Estimated by a model fitted to DFT

SnO2, interstitial Ge atoms in charge state +4, rutile; ML-estimated r2SCAN; activation energy for migration: 0.44 eV
garnet Y3Al5O12, interstitial Sn, q = +4; ML-r2SCAN; activation energy for migration: 1.64 eV
CdTe (space group F-43m), vacancy-mediated Y diffusion, zinc-blende, on Cd's site, paired with a vacancy of Cd, charge -1; ML-predicted r2SCAN; energy barrier for diffusion (excluding formation): 1.27 eV
tetragonal ZrO2, interstitially diffusing Sb in charge state +5; estimated r2SCAN; activation energy for migration: 2.93 eV